Surrogate-model predictions

* hexagonal BN, Co diffusing interstitially, +2 charge state: ML-estimated HSE06 migration barrier 0.46 eV
* BAs in F-43m, C migration by the interstitial mechanism, zinc-blende, charge -1: ML-predicted HSE06 migration barrier 1.23 eV
* Y3Al5O12 in Ia-3d, Cl migration by the vacancy mechanism, garnet, on O's site, paired with a vacancy of O, charge +1: ML-predicted HSE06 migration barrier 3.71 eV
* bixbyite Y$_2$O$_3$, vanadium diffusing interstitially, +1 charge state: estimated HSE06 migration barrier 1.79 eV